ML estimates for known or invented materials:

## cubic ordered GaSb11.5As11.5 (No. 223)
ML-r²SCAN results
estimated VBM–CBM gap: 0.0 eV

## rhombohedral Be5C (No. 166)
ML-r²SCAN results
estimated VBM–CBM gap: 0.0 eV